Values estimated by a neural network for possibly hypothetical materials (not simulated directly)

ML-r2SCAN meta-GGA gives monoclinic Ca1 S5 Zn4 in Cm, monoclinic a longitudinal sound speed of 5.24 km/s.
ML-r2SCAN meta-GGA predicts that monoclinic Ge1 S12 Sc10 Sn2 Ti5 in Pm, monoclinic has a vibrational free energy (1000 K) of -318 meV/atom.
ML-r2SCAN+rVV10 predicts that orthorhombic As3 Ga1 Ni3 in Cmcm, orthorhombic has a size of the spin polarisation at Fermi level of 2.2 %.
ML-r2SCAN meta-GGA predicts that tetragonal Hf1 Ir2 Mo1 in I4/mmm, tetragonal has a width of hyperbolic range of 0.000 eV.
ML-r2SCAN meta-GGA predicts that tetragonal Hf3 Pd8 Ta1 Ti2 in P4/mmm, tetragonal has a states at Fermi level with spin-orbit coupling of 0.629 per eV per atom.
ML-r2SCAN meta-GGA gives orthorhombic ordered RhSn0.5Si0.5 in Pmmn, orthorhombic a density of 8.93 g/cm³.
ML-r2SCAN meta-GGA predicts that tetragonal Cr1 In2 Ir1 Rh4 in P4/mmm, tetragonal has a largest spin moment within a sphere of 2.88 μB.
ML-r2SCAN+U predicts that monoclinic Cu1 Te3 Y1 in P21/m, monoclinic has a distance to the next valence band of its spin of 0.037 eV.
ML-r2SCAN+rVV10 predicts that monoclinic ordered CaBr1.5Cl0.5 in C2/m, monoclinic has a distance to the next valence band of 0.044 eV.
ML-r2SCAN meta-GGA predicts that orthorhombic Pd2 Rh3 Ta1 in Cmmm, orthorhombic has an interband ε2 (1 eV) of 54.7.
ML-r2SCAN meta-GGA predicts that tetragonal Al1 F1 O5 Ti2 in I4/m, tetragonal has a predicted least direct gap of 3.31 eV.
ML-r2SCAN+rVV10 predicts that Ca3InAs3 in Pnma has a vibrational free energy (298 K) of -31 meV/atom.